Estimates for ideal, clean interfaces

[estimated r²SCAN+rVV10] rhombohedral HgIn(01-12) on top of rhombohedral KLaS2(10-11) (remark: this method failed a lab check: work of separation): work of separation = 0.57 J/m²
[estimated r²SCAN+rVV10] tetragonal Ti5Si4(101) on top of cubic InSb(110) (remark: this method failed a lab check: work of separation): work of separation = 1.9 J/m²
[estimated r²SCAN+rVV10] hexagonal LaCu2(0001) on top of rhombohedral CaCO3(0001) (remark: this method failed a lab check: work of separation): work of separation = 0.81 J/m²
[estimated r²SCAN+rVV10] hexagonal Pt2Si3(0001) on top of hexagonal ZrTe(10-10): work of separation = 1.26 J/m²
[estimated r²SCAN+rVV10] orthorhombic Co2Si(100) on top of tetragonal YB4(001): work of separation = 4.07 J/m²
[estimated r²SCAN+rVV10] rhombohedral KErTe2(0001) on top of orthorhombic ThSe2(001): work of separation = 0.56 J/m²
[estimated r²SCAN+rVV10] cubic ThTe(110) on top of orthorhombic NiB(111): work of separation = 2.46 J/m²
[estimated r²SCAN+rVV10] cubic MgIn2S4(100) on top of tetragonal CaO2(001): work of separation = 0.32 J/m²
[estimated r²SCAN+rVV10] Fm-3m KCl(110) on P3121 Te(10-10): work of separation = 0.25 J/m²
[estimated r²SCAN+rVV10] rhombohedral PtCoO2(0001) on top of rhombohedral GaF3(0001) (remark: this method failed a lab check: work of separation): work of separation = 2.43 J/m²
[estimated r²SCAN+rVV10] trigonal BeF2(01-11) on top of cubic BP(110): work of separation = 0.65 J/m²
[estimated r²SCAN+rVV10] I4/mmm TiH2(101) on I4/mcm KInTe2(110) (remark: this method failed a lab check: work of separation): work of separation = 0.86 J/m²
[estimated r²SCAN+rVV10] Ce(111)/LiCl(001) (remark: this method failed a lab check: a work of adhesion's change between two substrates): work of separation = 0.49 J/m²
[estimated r²SCAN+rVV10] Pm-3m VRh3(100) on P63/mmc Ta3AlC2(0001): work of separation = 6.04 J/m²
[estimated r²SCAN+rVV10] Cu(111)/B-terminated MoB2(0001) (remark: this method has passed no lab check, and failed one on pairs that react): work of separation = 3.25 J/m²
[estimated r²SCAN+rVV10] orthorhombic Ir2Si(010) on top of hexagonal Mg(0001): work of separation = 3.3 J/m²